formula; space group; system; method; remark; result
amorphous Sb29Si8As5Se58; -; -; ML-r²SCAN+rVV10; a learned potential made the glass; formation energy -0.21 eV per atom
Fe2MnPtSi2O10; P2/c, monoclinic; neutral oxygen vacancy defect, O-rich chemical potentials; ML-r2SCAN; -; E_form 2.98 eV
SiC (100) (F-43m)/TiB2 (0001); -; -; ML-r²SCAN+rVV10; this method failed a lab check; interface separation energy 6.32 J m-2
amorphous Si55Ni29Al16 oxynitride with 50% N; -; -; ML-r2SCAN; a learned potential made the glass; total dielectric constant (electronic + ionic) 8.7